According to ML-r2SCAN shifted to the HSE06 gap, Ca6Nb3AlGa2S12O6 (P-1) has an efficiency of an ideal solar cell 0.5 μm thick by direct absorption of 8.1 %.

At the ML-DFT-r2SCAN level, Mn10Ga6Fe5P4C5 (Cm) shows an interband ε2 (1.5 eV) of 26.0.

At the ML-DFT-r2SCAN level, CoRh4ZnGe2 (P4/mmm) shows a width of hyperbolic range of 0.000 eV.

According to ML-DFT-r2SCAN, Ba2In4AlGe3 (P-4m2) has a colour CIELAB (L*) of 81.2.

At the ML-DFT-r2SCAN level, MgAg2Au2 (C2/m) shows a hydrostatic bulk modulus of 109 GPa.

According to ML-r2SCAN shifted to the HSE06 gap, AuAlP2S6 (Fdd2) has a refractive index at 589 nm (along c) of 2.44.

At the ML-DFT-HSE06 level, Be2GeS4 (I-42m) shows an estimated least direct gap of 3.64 eV.

According to ML-DFT-r2SCAN, Hf2MoGe (Fm-3m) has a lowest plasmon of 18.5 eV.